La2Mg2Al3Ag12Rh2 (No. 8) / ML-r²SCAN / resistivity times mean free path: 18.4 ×10⁻¹⁶ Ω m²
BaAgIn2Mg (No. 44) / ML-r²SCAN / resistivity times mean free path: 17.4 ×10⁻¹⁶ Ω m²
BaBiSn6 (P4/mmm) / ML-r²SCAN / resistivity times mean free path: 20.9 ×10⁻¹⁶ Ω m²
La3In2Cu2Si4 (No. 71) / ML-r²SCAN / resistivity times mean free path: 28.6 ×10⁻¹⁶ Ω m²
Hf3Zn4Fe2Rh9 (Cm) / ML-r²SCAN / resistivity times mean free path: 31.7 ×10⁻¹⁶ Ω m²
Er3Mn8Al4SiP2 (No. 38) / ML-r²SCAN / resistivity times mean free path: 43.9 ×10⁻¹⁶ Ω m²
MgPt4Zn2Te (No. 166) / ML-r²SCAN / resistivity times mean free path: 12.5 ×10⁻¹⁶ Ω m²
Y4Re2Ni2As5Pd4 (No. 123) / ML-r²SCAN / resistivity times mean free path: 28.0 ×10⁻¹⁶ Ω m²
Ba3N2 (No. 164) / ML-r²SCAN+rVV10 / resistivity times mean free path: 68 ×10⁻¹⁶ Ω m²
Sr2ZnGaN (P21/m) / ML-r²SCAN+rVV10 / resistivity times mean free path: 29.9 ×10⁻¹⁶ Ω m²
CaCo3Sn7Bi2As4 (No. 12) / ML-r²SCAN+rVV10 / resistivity times mean free path: 38.8 ×10⁻¹⁶ Ω m²
IrGaGe (No. 216) / ML-r²SCAN / resistivity times mean free path: 8.0 ×10⁻¹⁶ Ω m²
Mg2Ti3Ir (No. 164) / ML-r²SCAN / resistivity times mean free path: 28.6 ×10⁻¹⁶ Ω m²
Li2Be12Al2CuO (Amm2) / ML-r²SCAN / resistivity times mean free path: 19.9 ×10⁻¹⁶ Ω m²
Hf3NiNb2GeAl2 (No. 38) / ML-r²SCAN / resistivity times mean free path: 21.2 ×10⁻¹⁶ Ω m²
TbNi6Te8 (R-3) / ML-r²SCAN / resistivity times mean free path: 32.5 ×10⁻¹⁶ Ω m²
Pd5Ga2Ge (No. 55) / ML-r²SCAN / resistivity times mean free path: 15.7 ×10⁻¹⁶ Ω m²
Ga8Co21Au3 (No. 187) / ML-r²SCAN / resistivity times mean free path: 14.2 ×10⁻¹⁶ Ω m²
Mg2In3Zn5 (Cmc21) / ML-r²SCAN / resistivity times mean free path: 15.6 ×10⁻¹⁶ Ω m²
Nb12InSb3 (No. 47) / ML-r²SCAN / resistivity times mean free path: 17.1 ×10⁻¹⁶ Ω m²
Hf2TaPSeS2 (No. 160) / ML-r²SCAN+rVV10 / resistivity times mean free path: 39.9 ×10⁻¹⁶ Ω m²
MgSn4Te5 (R-3m) / ML-r²SCAN+rVV10 / resistivity times mean free path: 673 ×10⁻¹⁶ Ω m²
BiU4O10 (No. 166) / ML-r²SCAN+U / resistivity times mean free path: 120 ×10⁻¹⁶ Ω m²
La2Cu4GaCr3 (No. 115) / ML-r²SCAN / resistivity times mean free path: 25.0 ×10⁻¹⁶ Ω m²